{"compound": "monolayer h-BN on Tl(0001)", "method": "ML-r2SCAN+rVV10", "unrelaxed work of separation W_sep [J/m²]": 0.28}